Estimates, from a fitted model

# ML-estimated bulk modulus [GPa]; ML-estimated shear modulus [gigapascals]; ML-estimated θ_D [K]; ML-estimated atomic volume [Å³]; ML-estimated formation enthalpy [eV/atom]
Al₂PbS₅ [P-1, no. 2], 30 18.6 245 23 -1.00
Y0.01Zn2.99Sb2, 51 18.7 206 24 -0.12
K₃Mg₂S₄, 30 14.0 286 26 -1.55
Ta₀.₂₄W₀.₇₆B, 350 220 546 10.4 -0.50
Ta₂Ag₃C₂, 170 70 287 14.1 -0.22
In₂Sn₃B₄O₁₄, 140 62 482 10.8 -2.25
CsAg₂PtF₇, 33 10.7 158 16.5 -1.70
Sm₂Zr₂S₇, 80 40.1 314 22 -2.08
In₂Ir, 120 50 242 20 -0.27
GePb₄Br₄O₄, 31 13.8 155 23 -1.28
KFeGe2O6, 76 36.2 418 13.6 -1.92
V0.04Re0.96, 370 164 390 14.6 -0.04
Hf₃N₂, 220 132 391 13.8 -1.63
La₂Ga₄O₉, 140 56 446 13.1 -2.78
SrMg(SiO₃)₂ [C2/c, no. 15], 100 67 591 11.6 -3.33
W₂AlGe [P6₃/mmc, no. 194], 220 91 327 15.0 -0.04
O₁.₄₇P₀.₅₃, 32 25.6 435 12.7 -2.17
Na24Zr136, 71 33.1 264 24 -0.01
Eu2Si2O7, 130 54 429 13.0 -3.37
CuF₇NaNi₂, 71 33.6 404 11.4 -2.30
Sr₄Mn₂SeBr₆O₇, 36 16.5 213 22 -2.15
LaZr₄P₁₂, 120 68 470 18.0 -1.00
MnHC5S5, 15 7.2 214 18.8 0.11
Pr₂SrAl₂O₇, 160 106 570 11.8 -3.60
Ga₂Mo₃P, 200 91 371 14.8 -0.32
Mg₀.₁Fe₀.₉S, 73 31.4 325 16.6 -0.63
SrTmO₃ [Pnma, no. 62], 120 62 390 14.7 -3.41
CFe₂MgSi₃, 150 87 566 12.4 -0.25
Ca₁₃B₆N₁₂H₈ [P6₃/m, no. 176], 67 31.7 459 13.6 -1.09
GdPt₀.₇₅Au₂.₂₅B₀.₃₅, 140 38.2 178 18.1 -0.65
RhN (rhodium mononitride), 290 105 457 10.2 0.08
BaHo₂O₁₄Re₂S, 63 30.3 298 14.7 -2.48